These calculated values have been blurred a little, so none is exact

{"compound": "wurtzite GaN", "system": "Ca on Ga's site next to Si on Ga's site", "method": "approximate HSE06", "energy of the +1/0 transition above the valence band top [eV]": 0.08}
{"compound": "monoclinic HfO2", "space_group": "P21/c", "system": "Si replacing a Hf atom paired with a Li_i interstitial", "method": "approximate HSE06", "transition level above valence band (+1/-1) [eV]": 4.86}